Machine-learning estimates, not calculations

We ran ML-HSE06 on a Sn atom occupying a Ga site paired with a F atom at an interstitial site in wurtzite GaN (remark: shallow levels aren't counted) and found that its thermodynamic +2/0 level above the valence band is 0.12 eV.
We ran ML-estimated HSE06 on a nearest-neighbor pair of a vacant O site and Nb on the Si site in alpha-quartz SiO2 (P3221) (remark: shallow levels aren't counted) and found that its transition level above valence band (0/-1) is 6.04 eV.
We ran surrogate HSE06 on substitutional B on the Si site immediately neighbouring the O-on-Si substitution in 4H-SiC (remark: shallow levels aren't counted) and found that its ε(0/-1) above the valence band maximum is 1.82 eV.
When interstitial Be next to interstitial O in baddeleyite (ZrO2) is calculated with estimated HSE06 (remark: shallow levels aren't counted), the position of the +2/0 level above the VBM is 1.82 eV.